Surrogate-model predictions

Formula; System; Theory; Long-range migration barrier [eV]
orthorhombic YF3; diffusing Re interstitials, q = +2; ML-predicted HSE06; 1.97